Estimated by a model fitted to DFT

Within estimated HSE06, Br on N's site next to Na on Al's site in wurtzite AlN in P63mc (remark: shallow levels aren't counted) is found to have a transition level for +1/0 relative to the VBM of 0.89 eV.
The nearest-neighbour pair of C substituting for Zr and the Ta-on-Zr substitution in Hf0.5Zr0.5O2 in hafnia's polar orthorhombic form, with Hf and Zr in alternate (001) planes was studied in ML-HSE06 (remark: shallow levels aren't counted), where its transition level above valence band (+2/+1) equals 0.82 eV.
The Be_Si-Hf_Si complex in alpha-quartz SiO2 in P3221 was studied in ML-HSE06 (remark: shallow levels aren't counted), where its ε(-1/-2) − E_V equals 3.35 eV.
Within ML-estimated HSE06, a nearest-neighbor pair of Cl on the O site and C substituting for O in rutile GeO2 (remark: shallow levels aren't counted) is found to have a +7/+5 ionization level above the VBM of 0.35 eV.
Within surrogate HSE06, an interstitial vanadium atom next to an interstitial H atom in monoclinic ZrO2 (remark: shallow levels aren't counted) is found to have an E(+1/0) - E_VBM of 3.56 eV.
Within ML-predicted HSE06, one Te atom in place of a host O atom as a nearest neighbour of one P atom in place of a host O atom in Si2N2O in Cmc21 (remark: shallow levels aren't counted) is found to have a ε(+2/+1) − E_V of 0.85 eV.
Interstitial Co in the first coordination shell of an extra Na atom between lattice sites in diamond cubic Si in Fd-3m was studied in estimated HSE06 (remark: shallow levels aren't counted), where its energy of the +1/0 transition above the valence band top equals 1.02 eV.
Within ML-estimated HSE06, interstitial hydrogen beside carbon replacing a hafnium atom in monoclinic HfO2 in P21/c (remark: shallow levels aren't counted) is found to have a (+3/+2) level measured from the valence band maximum of 0.23 eV.
Within surrogate HSE06, interstitial Be next to interstitial Fe in C in Fd-3m (remark: shallow levels aren't counted) is found to have a +1/0 ionization level above the VBM of 3.62 eV.
A nearest-neighbor pair of a Li_i interstitial and a Ga atom at an interstitial site in β-Ga2O3 was studied in ML-predicted HSE06 (remark: shallow levels aren't counted), where its energy of the +2/0 transition above the valence band top equals 4.13 eV.
Within ML-HSE06, a single B atom replacing Al next to the V_Al defect in theta-Al2O3 (remark: shallow levels aren't counted) is found to have a +2/+1 ionization level above the VBM of 0.43 eV.
A complex of copper at a carbon site and a Hf_C substitution in 4H-SiC was studied in ML-estimated HSE06 (remark: shallow levels aren't counted), where its E(0/-1) − E_VBM equals 1.63 eV.
Within ML-predicted HSE, a vanadium interstitial defect complexed with a gallium self-interstitial in cubic gallium monoarsenide (remark: shallow levels aren't counted) is found to have a transition level above valence band (+2/+1) of 0.76 eV.
The B_Zn-N_i pair in wurtzite ZnO in P63mc was studied in surrogate HSE06 (remark: shallow levels aren't counted), where its thermodynamic +3/+2 level above the valence band equals 0.18 eV.
Within estimated HSE06, a Mg atom occupying a Sn site paired with substitutional Zn on the Sn sublattice in rutile SnO2 in P42/mnm (remark: shallow levels aren't counted) is found to have an energy of the +1/0 transition above the valence band top of 0.26 eV.
Ag on the Zn sublattice as a nearest neighbour of a vacant Te site in sphalerite ZnTe was studied in ML-predicted HSE06 (remark: shallow levels aren't counted), where its position of the +1/-1 level above the VBM equals 1.22 eV.
Within surrogate HSE06, the 1NN complex of the Zn_Sn substitutional defect with a single Ge atom replacing Sn in alpha-SnO (remark: shallow levels aren't counted) is found to have a location of ε(-1/-2) above the valence band edge of 0.53 eV.
Within ML-estimated HSE06, an As_Mo substitution paired with silicon at a molybdenum site in molybdenite (MoS2) in P63/mmc (remark: shallow levels aren't counted) is found to have a transition level above valence band (0/-1) of 0.25 eV.
C substituting for Ti paired with a P_O substitution in anatase TiO2 was studied in ML-predicted HSE06 (remark: shallow levels aren't counted), where its energy of the +5/+3 transition above the valence band top equals 2.61 eV.
Within ML-predicted HSE06, a complex of F on the N site and substitutional F on the N sublattice in bulk hexagonal BN (remark: shallow levels aren't counted) is found to have a transition level above valence band (-1/-2) of 5.3 eV.
Within ML-HSE06, yttrium in place of one germanium atom next to a fluorine atom at an interstitial site in SiGe, ordered as zinc blende (the real alloy is random) (remark: shallow levels aren't counted) is found to have a ε(+2/0) above the valence band maximum of 0.08 eV.
Within estimated HSE06, Ca on Si's site next to Ca on Si's site in beta-Si3N4 in P63/m (remark: shallow levels aren't counted) is found to have a 0/-1 ionization level above the VBM of 1.74 eV.
The Nb_Al-Co_i pair in rhombohedral LaAlO3 was studied in ML-estimated HSE06 (remark: shallow levels aren't counted), where its energy of the +3/+2 transition above the valence band top equals 3.54 eV.
Within estimated HSE06, a complex of Li on the W site and a V_W vacancy in bulk 2H-WSe2 (remark: shallow levels aren't counted) is found to have a transition level above valence band (-2/-3) of 1.29 eV.